Estimated by a model fitted to DFT

## Si$_3$N$_4$ in P6$_3$/m, No. 176, In$_{i}$ migration, β-phase, q=+3
surrogate r2SCAN results
migration barrier: 0.17 eV

## Si$_2$N$_2$O in Cmc2$_1$, No. 36, Mo$_{i}$ migration, orthorhombic, q=0
estimated r2SCAN results
migration barrier: 0.82 eV